MoPt2Si3/Si (001) Schottky junction, with C segregated at the interface; ML-r2SCAN with HSE06 band edges (remark: this method failed a lab check); Schottky barrier Φ_n: 0.73 eV
NbRh/InP (110) Schottky junction; ML-r2SCAN with HSE06 band edges (remark: this method failed a lab check); Schottky barrier Φ_n: 0.34 eV
TiAl2/Si (110) Schottky junction, with Be segregated at the interface; ML-r2SCAN with HSE06 band edges (remark: this method failed a lab check); Schottky barrier Φ_n: 0.39 eV
NbSn2/AlP (001) Schottky junction; ML-r2SCAN with HSE06 band edges (remark: this method failed a lab check); Schottky barrier Φ_n: 0.74 eV